Values estimated by a neural network for known or invented materials (not calculations):

Compound, Functional, Remark, Result
a-Al78Ti12B10, ML-DFT (r2SCAN), a learned potential made the glass, density ρ 3.41 g/cm^3
Ge3N4(10-10)/CaCl2(010), ML-r²SCAN+rVV10 with HSE06 band edges, -, hole barrier from Ge3N4 into CaCl2 1.31 eV
TiAl(101)/scheelite-structured CaWO4(112), ML-r²SCAN+rVV10, this method failed a lab check, work of separation W_sep 1.27 J m-2
TaB2(10-12)/SrTiO3(100), ML-r²SCAN+rVV10 with HSE06 band edges, this method failed a lab check, electron Schottky barrier 0.33 eV